formula	symmetry	theory	predicted VBM–CBM gap [eV]
AlPd₂Zn	P4/mmm	ML-r²SCAN	0.00